Rough figures, taken from calculations and perturbed at random.

System: the vacancy-C pair (V_O–C_O) in quartz (silicon dioxide) (P3221) (remark: C_O–v_O(0) has rearranged away from the named sites; C_O–v_O(-1) has rearranged away from the named sites); functional: approximate HSE06; (0/-1) CTL below the CBM: about 3.47 eV.
The valence band offset of CaHf0.25Sn0.75O3 with respect to SrSnO3 obtained with approximate dielectric-dependent hybrid+SOC for the interface of CaHf0.25Sn0.75O3 with SrSnO3 on CaHf0.25Sn0.75O3(001) is about 0.0 eV.
This section concerns an Al vacancy (V_Al) in rhombohedral perovskite LAO (remark: the host may rearrange around v_Al(+2); the host may rearrange around v_Al(+1); a lower state of v_Al(+2) may be missing), whose (+2/+1) CTL above the VBM in approximate PBE0 is 1.11 eV.
For a system consisting of diffusion of interstitial W in wurtzite gallium(III) nitride (+3 charge state, unpaired electrons: 1), the approximate HSE06 Em in the (0 0 1) plane is about 1.90 eV.
Property: metastable (-1/-2) CTL below the CBM; system: the vacancy-B pair (V_N–B_Si) in β-silicon nitride (remark: B_Si–v_N(-2) has rearranged away from the named sites); approximate HSE06 value: about 1.30 eV.
As for B_Si at the a-Ti0.50Si0.50/Si contact (sample 14, plane 2, site 4, neighbours: 3 Ti, 3 Si), the dopant segregation energy referenced to the bulk with approximate HSE06+SOC comes out at -1.20 eV.
Approximate r2SCAN+rVV10 with HSE06 band edges Ec − EF at the interface for Zr-terminated orthorhombic perovskite-structured CaZrO3 (010) with a Rh (001) overlayer: 2.41 eV.
For ThCu2P2 (0001) (P-3m1)/BaSiF6 (11-20) (R-3m), approximate r2SCAN+rVV10 with HSE06 band edges gives the valence band offset of ThCu2P2 with respect to BaSiF6 as 6.3 eV.
Within approximate r2SCAN+rVV10 with HSE06 band edges, the valence band offset of PbI2 with respect to WSe2 for a WSe2/PbI2 heterobilayer (remark: this method failed a lab check: barrier for holes) comes to about -1.10 eV.
For La on Hf's site next to Sr on Hf's site in HfZrO4 (Pc, an ordered alloy) (remark: the host may rearrange around La_Hf–Sr_Hf(-1)), the metastable (-1/-2) CTL above the VBM at the approximate HSE06 level of theory is about 1.5 eV.
In this work, the valence band offset of GaP with respect to AlAs0.25P0.75 for the interface of GaP with AlAsP (75% P) on GaP(110) at the approximate HSE06+SOC level is 0.34 eV.
The approximate r²SCAN ΔG_seg at grain boundaries for Al in Mo at 650 K is about -0.2 eV.
In the case of the Sn-C pair (Sn_Ga–C_O) in β-gallium(III) oxide, the metastable (+3/+2) CTL above the VBM from approximate r²SCAN is 1.1 eV.
The approximate HSE06 value of the segregation energy relative to bulk silicon for Ga replacing Ge or Si at the interface between Ge and the Si(001) substrate (1.69·10¹⁴ at./cm²) is -0.5 eV.
In the approximate r2SCAN+rVV10 description of a film of Li2Te (111) (Fm-3m) on In6S7 (001) (P21/m), the work of separation (WoS) is about 0.08 J/m2.
